To the reader: each result here is what a machine-learned model estimates the named functional would give, not a calculation or measurement. Some random noise has been added.

Based on estimated HSE06, the pairing energy (isolated neutral defects minus neutral pair, positive if bound) for a defect pair in Si (Fd-3m) with a substitutional Cd atom next to the B interstitial is estimated at 2.58 eV.
The estimated HSE06 result for the binding energy of interstitial Cr adjacent to an extra Ag atom between lattice sites in SiGe, ordered as zinc blende (the real alloy is random) (remark: all defects neutral) is 0.3 eV.
If you need the pair dissociation energy (energy needed to split the neutral pair into isolated neutral defects) for the 1NN complex of the Mo interstitial with N substituting for Ge in germanium, estimated HSE06 gives 3.3 eV.
With exchange and correlation described by estimated HSE06, the incremental binding energy (separate cluster and interstitial minus the combined complex, all neutral) for the complex formed when interstitial Co joins the vacancy-dopant cluster Ga3V in Ge is 2.80 eV.
In the estimated HSE06 description of a dopant-vacancy complex of composition Zn2P2V in germanium, the total association energy (energy released when the vacancy and all dopants come together, all species neutral) is 4.98 eV.
Entry for the N_i defect immediately neighbouring the Ba_Si substitutional defect in Si: estimated HSE06 pair binding energy (energy of the isolated neutral defects minus that of the neutral pair) = about 2.0 eV.
